amorphous Sr2Y2O5 on 4H-SiC | ML-r²SCAN with hybrid band edges (remark: a learned potential made the glass; this method failed a lab check) | conduction-band edge of Sr2Y2O5 above that of 4H-SiC -0.39 eV
GaN channel with an a-Al0.5Ta0.5O1.71N0.19 dielectric | ML-r²SCAN with hybrid band edges (remark: a learned potential made the glass; this method failed a lab check) | conduction-band edge of Al0.5Ta0.5O1.71N0.19 above that of GaN 1.58 eV
amorphous Sr0.6Be0.4O1 on GaN | ML-r²SCAN with hybrid band edges (remark: a learned potential made the glass; this method failed a lab check) | conduction-band edge of Sr0.6Be0.4O1 above that of GaN 1.50 eV
1L WS2 channel with an a-Ti0.6Ga0.4O1.1N0.47 dielectric | ML-r²SCAN with hybrid band edges (remark: a learned potential made the glass; this method failed a lab check) | conduction-band edge of Ti0.6Ga0.4O1.1N0.47 above that of WS2 0.30 eV
SiGe3 channel with an a-Zr0.7La0.3O1.85 dielectric | ML-r²SCAN with hybrid band edges (remark: a learned potential made the glass; this method failed a lab check) | conduction-band edge of Zr0.7La0.3O1.85 above that of SiGe3 2.13 eV
GaN channel with an a-Ta0.7Lu0.3O2.2 dielectric | ML-r²SCAN with hybrid band edges (remark: a learned potential made the glass; this method failed a lab check) | conduction-band edge of Ta0.7Lu0.3O2.2 above that of GaN 1.50 eV
1L WSe2 channel with an a-Al0.5P0.5O1.22N0.52 dielectric | ML-r²SCAN with hybrid band edges (remark: a learned potential made the glass; this method failed a lab check) | conduction-band edge of Al0.5P0.5O1.22N0.52 above that of WSe2 1.76 eV
GaSb channel with an a-Ge2Ta2O9 dielectric | ML-r²SCAN with hybrid band edges (remark: a learned potential made the glass; this method failed a lab check) | conduction-band edge of Ge2Ta2O9 above that of GaSb 1.51 eV
amorphous In0.9Y0.1O1.5 on GaN | ML-r²SCAN with hybrid band edges (remark: a learned potential made the glass; this method failed a lab check) | conduction-band edge of In0.9Y0.1O1.5 above that of GaN -1.49 eV
amorphous PTaO5 on 4H-SiC | ML-r²SCAN with hybrid band edges (remark: a learned potential made the glass; this method failed a lab check) | conduction-band edge of PTaO5 above that of 4H-SiC 1.53 eV
Ge7Sn channel with an a-Ba0.9Al0.1O1.05 dielectric | ML-r²SCAN with hybrid band edges (remark: a learned potential made the glass; this method failed a lab check) | conduction-band edge of Ba0.9Al0.1O1.05 above that of Ge7Sn 2.18 eV
4H-SiC channel with an a-Hf0.9Al0.1O1.19N0.51 dielectric | ML-r²SCAN with hybrid band edges (remark: a learned potential made the glass; this method failed a lab check) | conduction-band edge of Hf0.9Al0.1O1.19N0.51 above that of 4H-SiC 0.23 eV
3C-SiC channel with an a-Si0.8Ti0.2O2 dielectric | ML-r²SCAN with hybrid band edges (remark: a learned potential made the glass; this method failed a lab check) | conduction-band edge of Si0.8Ti0.2O2 above that of 3C-SiC 2.39 eV
amorphous Zr0.8Y0.2O1.9 on InAlAs2 | ML-r²SCAN with hybrid band edges (remark: a learned potential made the glass; this method failed a lab check) | conduction-band edge of Zr0.8Y0.2O1.9 above that of InAlAs2 1.44 eV
amorphous Si0.8Zr0.2O2 on InP | ML-r²SCAN with hybrid band edges (remark: a learned potential made the glass; this method failed a lab check) | conduction-band edge of Si0.8Zr0.2O2 above that of InP 3.98 eV
GaN channel with an a-Ga0.8Ca0.2O1.4 dielectric | ML-r²SCAN with hybrid band edges (remark: a learned potential made the glass; this method failed a lab check) | conduction-band edge of Ga0.8Ca0.2O1.4 above that of GaN 0.62 eV
GaAs channel with an a-Si0.7Sr0.3O1.7 dielectric | ML-r²SCAN with hybrid band edges (remark: a learned potential made the glass; this method failed a lab check) | conduction-band edge of Si0.7Sr0.3O1.7 above that of GaAs 2.92 eV
Si channel with an a-Al0.5B0.5O0.6P0.6 dielectric | ML-r²SCAN with hybrid band edges (remark: a learned potential made the glass; this method failed a lab check) | conduction-band edge of Al0.5B0.5O0.6P0.6 above that of Si 1.51 eV
amorphous Zr0.8Ta0.2O2.1 on InAs | ML-r²SCAN with hybrid band edges (remark: a learned potential made the glass; this method failed a lab check) | conduction-band edge of Zr0.8Ta0.2O2.1 above that of InAs 2.81 eV
GaN channel with an a-B0.9Zr0.1O1.13P0.28 dielectric | ML-r²SCAN with hybrid band edges (remark: a learned potential made the glass; this method failed a lab check) | conduction-band edge of B0.9Zr0.1O1.13P0.28 above that of GaN 3.59 eV
1L WSe2 channel with an a-Zr0.9Be0.1O1.9 dielectric | ML-r²SCAN with hybrid band edges (remark: a learned potential made the glass; this method failed a lab check) | conduction-band edge of Zr0.9Be0.1O1.9 above that of WSe2 1.13 eV
amorphous Zr0.9Si0.1O2 on monolayer MoTe2 | ML-r²SCAN with hybrid band edges (remark: a learned potential made the glass; this method failed a lab check) | conduction-band edge of Zr0.9Si0.1O2 above that of MoTe2 1.32 eV
amorphous Ba0.8La0.2O1.1 on Si | ML-r²SCAN with hybrid band edges (remark: a learned potential made the glass; this method failed a lab check) | conduction-band edge of Ba0.8La0.2O1.1 above that of Si 0.87 eV
4H-SiC channel with an a-Al0.7Ga0.3O1.5 dielectric | ML-r²SCAN with hybrid band edges (remark: a learned potential made the glass; this method failed a lab check) | conduction-band edge of Al0.7Ga0.3O1.5 above that of 4H-SiC 0.16 eV
4H-SiC channel with an a-Ti0.9Ga0.1O1.95 dielectric | ML-r²SCAN with hybrid band edges (remark: a learned potential made the glass; this method failed a lab check) | conduction-band edge of Ti0.9Ga0.1O1.95 above that of 4H-SiC -0.34 eV
amorphous Pr1O0.33N0.78 on InAs | ML-r²SCAN with hybrid band edges (remark: a learned potential made the glass; this method failed a lab check; 4f levels left out) | conduction-band edge of Pr1O0.33N0.78 above that of InAs 1.53 eV
GaN channel with an a-Ta0.6Hf0.4O1.67N0.42 dielectric | ML-r²SCAN with hybrid band edges (remark: a learned potential made the glass; this method failed a lab check) | conduction-band edge of Ta0.6Hf0.4O1.67N0.42 above that of GaN 0.91 eV
GaN channel with an a-Ca0.8Nb0.2O1.11N0.12 dielectric | ML-r²SCAN with hybrid band edges (remark: a learned potential made the glass; this method failed a lab check) | conduction-band edge of Ca0.8Nb0.2O1.11N0.12 above that of GaN 1.18 eV
4H-SiC channel with an a-Nb0.8Ge0.2O1.46N0.63 dielectric | ML-r²SCAN with hybrid band edges (remark: a learned potential made the glass; this method failed a lab check) | conduction-band edge of Nb0.8Ge0.2O1.46N0.63 above that of 4H-SiC -0.54 eV
amorphous Si0.7Hf0.3O2 on GaAs | ML-r²SCAN with hybrid band edges (remark: a learned potential made the glass; this method failed a lab check) | conduction-band edge of Si0.7Hf0.3O2 above that of GaAs 3.36 eV
amorphous Hf1O1.71N0.19 on GaAs | ML-r²SCAN with hybrid band edges (remark: a learned potential made the glass; this method failed a lab check) | conduction-band edge of Hf1O1.71N0.19 above that of GaAs 1.85 eV
1L WSe2 channel with an a-Ca0.6Si0.4O1.02N0.25 dielectric | ML-r²SCAN with hybrid band edges (remark: a learned potential made the glass; this method failed a lab check) | conduction-band edge of Ca0.6Si0.4O1.02N0.25 above that of WSe2 2.53 eV